ML-r2SCAN+rVV10 gives (SiO<sub>2</sub>)<sub>0.77</sub>(ZrO<sub>2</sub>)<sub>0.23</sub> glass (remark: a learned potential made the glass) a material density of 2.82 g/cm³.

ML-r2SCAN+U predicts that a (10-1) slab of triclinic Co<sub>4</sub>Bi<sub>2</sub>O<sub>9</sub> (cobalt bismuth oxide) in #2 has an IP of 5.03 eV.

ML-r2SCAN predicts that BaTi(GaO3)2 in R-3 has an ion-clamped dielectric constant (r²SCAN) of 3.77.

ML-HSE06 gives trigonal Nb<sub>4</sub>Cd<sub>2</sub>Cu<sub>3</sub>RhO<sub>18</sub> in #147 an electronic dielectric constant of 7.59.

ML-r2SCAN+rVV10 predicts that orthorhombic Y<sub>2</sub>TiO<sub>3</sub>(O<sub>2</sub>)<sub>2</sub> in #36 has a formation energy per atom of -2.90 eV per atom.

ML-r2SCAN+rVV10 with HSE06 band edges predicts that orthorhombic GeSe(100) with an orthorhombic TiSi(210) overlayer (remark: this method failed a lab check) has a Schottky barrier to the conduction band of 0.58 eV.

ML-r2SCAN+rVV10 with HSE06 band edges predicts that the point defect Ge<sub>W</sub> in rhombohedral WSe<sub>2</sub> (tungsten selenide) in #160 (in the growth limit that most favours this defect) (remark: further charges may be stable) has a defect formation energy with E<sub>F</sub> halfway between the VBM and CBM of 2.07 eV.

ML-r2SCAN predicts that a pair of Sc_Rb and Rb_Sc antisite defects in monoclinic RbScF<sub>4</sub> (rubidium scandium fluoride) in #15 (charge: 0) has a formation energy of a pair of neighbouring anti-site defects of 2.87 eV.